Within ML-r2SCAN, ScTc2 (space group P63/mmc) is found to have an electron-phonon resistivity at 300 K of 75 μΩ·cm.
Os2ScP2 (space group I4/mmm, #139) was studied in ML-r2SCAN, where its electron-phonon resistivity at 300 K equals 26 μΩ·cm.
Within ML-r2SCAN, CuTi3SiB (space group R-3m, #166) is found to have an electron-phonon resistivity at 300 K of 67 μΩ·cm.
InSr6Ba2 (space group Pm, #6) was studied in ML-PBEsol, where its electron-phonon resistivity at 300 K equals 89 μΩ·cm.